ML-r2SCAN+rVV10 predicts that ML PtS2 contacted by RuO2(110) has a work per unit area to rigidly separate the interface of 0.4 J m⁻².
ML-r2SCAN+rVV10 predicts that ML Bi2Se3 contacted by Cr(100) has a work per unit area to rigidly separate the interface of 5.6 J m⁻².
ML-r2SCAN+rVV10 gives ML antimonene contacted by Ta(110) a work per unit area to rigidly separate the interface of 1.8 J m⁻².
ML-r2SCAN+rVV10 predicts that ML GeSe contacted by Ni(111) has a work per unit area to rigidly separate the interface of 2.1 J m⁻².
ML-r2SCAN+rVV10 predicts that ML ZrNCl contacted by Zn(0001) has a work per unit area to rigidly separate the interface of 0.3 J m⁻².
ML-r2SCAN+rVV10 gives ML WSi2N4 contacted by Zr(0001) a work per unit area to rigidly separate the interface of 0.8 J m⁻².
ML-r2SCAN+rVV10 predicts that ML TiS3 contacted by Pd(110) has a work per unit area to rigidly separate the interface of 1.8 J m⁻².
ML-r2SCAN+rVV10 gives monolayer WSe2 on Cu3Au(111) a work per unit area to rigidly separate the interface of 0.7 J m⁻².
ML-r2SCAN+rVV10 predicts that ML MoSe2 contacted by Tl(0001) has a work per unit area to rigidly separate the interface of 0.5 J m⁻².
ML-r2SCAN+rVV10 predicts that ML MoSSe (S side down) contacted by PtTe has a work per unit area to rigidly separate the interface of 0.3 J m⁻².
ML-r2SCAN+rVV10 predicts that ML PbI2 contacted by Hf(0001) has a work per unit area to rigidly separate the interface of 2.6 J m⁻².
ML-r2SCAN+rVV10 gives monolayer WSi2N4 on Pd(111) a work per unit area to rigidly separate the interface of 0.6 J m⁻².
ML-r2SCAN+rVV10 predicts that monolayer antimonene on IrO2(110) has a work per unit area to rigidly separate the interface of 2.4 J m⁻².
ML-r2SCAN+rVV10 predicts that ML GeS contacted by Ir(100) has a work per unit area to rigidly separate the interface of 3.5 J m⁻².
ML-r2SCAN+rVV10 gives monolayer MoSe2 on VS2 a work per unit area to rigidly separate the interface of 0.4 J m⁻².
ML-r2SCAN+rVV10 gives ML HfS2 contacted by MoSi2(110) a work per unit area to rigidly separate the interface of 0.8 J m⁻².